Estimates for ideal, clean interfaces

ML-predicted r²SCAN+rVV10 predicts that a film of InI (111) on ε-GaSe (0001) has a work of separation (WoS) of 0.2 J/m2. ML-predicted r²SCAN+rVV10 predicts that a film of BaPd (111) on HfRu (110) has a work of separation (WoS) of 2.2 J/m2. ML-predicted r²SCAN+rVV10 predicts that a film of RuAl (110) on Ba3MgNb2O9 (11-20) (remark: this method failed a lab check: work of separation) has a work of separation (WoS) of 1.3 J/m2. ML-predicted r²SCAN+rVV10 predicts that P6/mmm TiB2(0001) on Fm-3m LaMg3(100) has a work of separation (WoS) of 3.3 J/m2. ML-predicted r²SCAN+rVV10 predicts that Na (110) on Si-terminated W5Si3-type Mo5Si3 (110) (remark: this method has passed no lab check, and failed one on pairs that react) has an interfacial cleavage energy of 1.3 J/m2. ML-predicted r²SCAN+rVV10 predicts that a film of NbSb2 (20-1) on PbCl2 (001) (remark: this method failed a lab check: work of separation) has a work of separation (WoS) of 0.4 J/m2. ML-predicted r²SCAN+rVV10 gives CuAu (101) on Zr-terminated orthorhombic perovskite-type SrZrO3 (010) (remark: this method failed a lab check: a work of adhesion's change between two substrates) an interfacial cleavage energy of 1.1 J/m2. ML-predicted r²SCAN+rVV10 predicts that Pnma Pd3B(001) on P63/mmc Ti(0001) has a work of separation (WoS) of 4.5 J/m2.